# Values estimated by a neural network for real and hypothetical materials

| Crystal | Method | Remark | E_form [eV/atom] |
|---|---|---|---|
| non-crystalline AlO1.167N0.222 | ML-r2SCAN meta-GGA | a learned potential made the glass | -2.76 |
| amorphous Si71Y19Ta10 oxynitride with 29% N | ML-r2SCAN meta-GGA | a learned potential made the glass | -2.46 |
| amorphous Si49Sc37La14 oxide | ML-r2SCAN meta-GGA | a learned potential made the glass | -3.32 |
| non-crystalline Si0.69Y0.27Al0.04O1.274N0.381 | ML-r2SCAN meta-GGA | a learned potential made the glass | -2.68 |
| amorphous Mg43Sb38Ta19 oxide | ML-r2SCAN meta-GGA | a learned potential made the glass | -2.48 |
| non-crystalline Si0.82Sc0.13La0.05O1.611N0.199 | ML-r2SCAN meta-GGA | a learned potential made the glass | -2.80 |
| amorphous Si47Ta31Sc22 oxide | ML-r2SCAN meta-GGA | a learned potential made the glass | -3.07 |
| amorphous Ta74Si22Al4 oxynitride with 33% N | ML-r2SCAN meta-GGA | a learned potential made the glass | -2.22 |
| non-crystalline Ge7As33Se60 | ML-r²SCAN+D3 | a learned potential made the glass | -0.06 |
| non-crystalline (Al2O3)0.538(SiO2)0.369(TiO2)0.092 | ML-r2SCAN meta-GGA | a learned potential made the glass | -3.07 |
| non-crystalline Ga11Ge31Se18S40 | ML-r²SCAN+D3 | a learned potential made the glass | -0.33 |
| non-crystalline Ge49Te19S32 | ML-r²SCAN+D3 | a learned potential made the glass | -0.08 |
| non-crystalline Si0.75Ti0.25O1.43N0.38 | ML-r2SCAN meta-GGA | a learned potential made the glass | -2.48 |
| amorphous Si96Y4 oxide | ML-r2SCAN meta-GGA | a learned potential made the glass | -2.95 |
| non-crystalline La0.44Si0.38Ta0.18O1.269N0.401 | ML-r2SCAN meta-GGA | a learned potential made the glass | -2.82 |
| non-crystalline Si0.82Y0.18O1.586N0.216 | ML-r2SCAN meta-GGA | a learned potential made the glass | -2.79 |
| amorphous As79Y21 oxynitride with 23% N | ML-r2SCAN meta-GGA | a learned potential made the glass | -1.87 |
| amorphous Al40Y39La15As6 oxide | ML-r2SCAN meta-GGA | a learned potential made the glass | -3.41 |
| non-crystalline As16Se84 | ML-r²SCAN+D3 | a learned potential made the glass | 0.05 |
| non-crystalline Ga6Si9Sb28Te57 | ML-r²SCAN+D3 | a learned potential made the glass | -0.02 |
| non-crystalline (Al2O3)0.754(MgO)0.246 | ML-r2SCAN meta-GGA | a learned potential made the glass | -3.08 |
| amorphous As81Mg10Al9 oxide | ML-r2SCAN meta-GGA | a learned potential made the glass | -2.03 |
| amorphous S68Mg25Ta7 oxide | ML-r2SCAN meta-GGA | a learned potential made the glass | -2.39 |
| non-crystalline Ta0.6Si0.27Al0.13O1.335N0.6 | ML-r2SCAN meta-GGA | a learned potential made the glass | -2.27 |
| non-crystalline (Al2O3)0.45(SiO2)0.45(La2O3)0.101 | ML-r2SCAN meta-GGA | a learned potential made the glass | -3.16 |
| amorphous Si60Sr40 oxynitride with 39% N | ML-r2SCAN meta-GGA | a learned potential made the glass | -2.35 |
| amorphous La36Al30Si29Ta5 oxide | ML-r2SCAN meta-GGA | a learned potential made the glass | -3.32 |
| amorphous Si32Ga13Ge9Se46 | ML-r²SCAN+D3 | a learned potential made the glass | -0.26 |
| non-crystalline (SiO2)0.71(MgO)0.17(SrO)0.12 | ML-r2SCAN meta-GGA | a learned potential made the glass | -2.98 |
| amorphous La45Si30Al25 oxide | ML-r2SCAN meta-GGA | a learned potential made the glass | -3.38 |
| amorphous As13Sb15S72 | ML-r²SCAN+D3 | a learned potential made the glass | -0.05 |
| non-crystalline (La2O3)0.486(Al2O3)0.315(SiO2)0.198 | ML-r2SCAN meta-GGA | a learned potential made the glass | -3.43 |